Estimated by a model fitted to DFT

At the ML-predicted r2SCAN+rVV10 level, TaTe2 (20-1) [C2/m] with a Tc (0001) [P63/mmc] overlayer shows a W_sep of 1.7 J/m^2. According to ML-predicted r2SCAN+rVV10, HfRu (110) [Pm-3m] with a MoC (10-10) [P-6m2] overlayer has a W_sep of 5.1 J/m^2. According to ML-predicted r2SCAN+rVV10, Ca4As2O (103) [I4/mmm] with a Ti (10-10) [P63/mmc] overlayer (remark: this method failed a lab check: work of separation) has a W_sep of 2.1 J/m^2. According to ML-predicted r2SCAN+rVV10, Li2SiO3 (100) (lithium metasilicate structure) covered by Nb (110) (remark: this method failed a lab check: a work of adhesion's change between two substrates) has a W_sep of 0.7 J/m^2.